Estimated by a model fitted to DFT

Q: What does ML-predicted r2SCAN+rVV10 give for PdCoO<sub>2</sub>(0001) on top of Nb<sub>5</sub>N<sub>6</sub>(10-10)?
A: The work of separation is 4.6 J/m².

Task: estimate the ML-predicted r2SCAN+rVV10 result for AlB<sub>2</sub>(0001) on top of CaWO<sub>4</sub>(001) (remark: this method failed a lab check: work of separation).
Answer: work of separation 1 J/m²

Task: estimate the ML-predicted r2SCAN+rVV10 result for TiAl-terminated Ti<sub>3</sub>AlN(111) covered by Ir(111) (remark: this method has passed no lab check, and failed one on pairs that react).
Answer: work of separation 6 J/m²

Q: What does ML-predicted r2SCAN+rVV10 give for Pm-3m NiAl(110) on Cmcm BaPd(010)?
A: The work of separation is 1.3 J/m².